Estimates for ideal, clean interfaces

We ran ML-predicted r2SCAN+rVV10 on trigonal Ta2C(01-11) covered by trigonal TiSe2(0001) and found that its work of separation is 1.48 J/m^2.
We ran ML-predicted r2SCAN+rVV10 on orthorhombic BiNbO4(010) covered by layered LiNbO2(0001) and found that its work of separation is 1.57 J/m^2.
When cubic BP(111)B covered by hexagonal Re(0001) is calculated with ML-predicted r2SCAN+rVV10 (remark: this method failed a lab check: work of separation), the work of separation is 3.31 J/m^2.
When P42/mnm CoGa3(001) on R-3c Zr3O(11-23) is calculated with ML-predicted r2SCAN+rVV10, the work of separation is 3.39 J/m^2.
We ran ML-predicted r2SCAN+rVV10 on cubic ZrRh3(111) covered by hexagonal LaGa2(0001) and found that its work of separation is 3.65 J/m^2.
When rhombohedral RbSmO2(0001) covered by A15 W(111) is calculated with ML-predicted r2SCAN+rVV10 (remark: this method failed a lab check: work of separation), the work of separation is 0.63 J/m^2.
When Pmmn Cu3Sn(100) on P63/mmc MoTe2(0001) is calculated with ML-predicted r2SCAN+rVV10 (remark: this method failed a lab check: work of separation), the work of separation is 0.5 J/m^2.
When Cmc21 Bi2SiO5(100) on Pnma Sr2Si(001) is calculated with ML-predicted r2SCAN+rVV10, the work of separation is 1.91 J/m^2.
When bcc Cr(110) covered by tetragonal SrNb4O6(001) is calculated with ML-predicted r2SCAN+rVV10, the work of separation is 1.94 J/m^2.
When tetragonal TiAlN2(110) [rock salt (100)] covered by cubic ScAl3(110) is calculated with ML-predicted r2SCAN+rVV10, the work of separation is 1.41 J/m^2.
When cubic CsPbCl3(100) covered by FeB-type ZrGe(110) is calculated with ML-predicted r2SCAN+rVV10 (remark: this method failed a lab check: work of separation), the work of separation is 0.83 J/m^2.
When tetragonal CaO2(001) covered by hexagonal MnSb(10-10) is calculated with ML-predicted r2SCAN+rVV10 (remark: this method failed a lab check: work of separation), the work of separation is 1.1 J/m^2.